Output of a DFT surrogate for possibly hypothetical materials

Within ML-r2SCAN+rVV10 with HSE06 band edges, the Bi(0001)/WS2 monolayer contact (remark: this method failed a lab check) is found to have an electron barrier of 0.31 eV.
the AuAl2(111)/InSe monolayer contact was studied in ML-r2SCAN+rVV10 with HSE06 band edges (remark: this method failed a lab check), where its electron barrier equals 0.19 eV.
monolayer BiOI on TiS2 was studied in ML-r2SCAN+rVV10 with HSE06 band edges (remark: this method failed a lab check), where its electron barrier equals 1.06 eV.
Within ML-r2SCAN+rVV10 with HSE06 band edges, the AuAl2(111)/ZrSe2 monolayer contact (remark: this method failed a lab check) is found to have an electron barrier of 0.25 eV.
the TiTe2/α-In2Se3 monolayer (octahedral In down) contact was studied in ML-r2SCAN+rVV10 with HSE06 band edges (remark: this method failed a lab check), where its electron barrier equals -0.12 eV.
Within ML-r2SCAN+rVV10 with HSE06 band edges, the Sb(01-12)/h-BN monolayer contact (remark: this method failed a lab check) is found to have an electron barrier of 3.00 eV.
the Ca2N/h-BN monolayer contact was studied in ML-r2SCAN+rVV10 with HSE06 band edges (remark: this method failed a lab check), where its electron barrier equals 1.95 eV.
the Ag(111)/WSe2 monolayer contact was studied in ML-r2SCAN+rVV10 with HSE06 band edges (remark: this method failed a lab check), where its electron barrier equals 0.53 eV.